Surrogate-model predictions

P6/mmm LaCu2(0001) on P6/mmm YB2(10-11); ML-predicted r²SCAN+rVV10; work of separation (WoS): 2.74 J m-2
BaF2 (111) with a MoP (10-10) overlayer; ML-predicted r²SCAN+rVV10 (remark: this method failed a lab check: work of separation); work of separation (WoS): 0.44 J m-2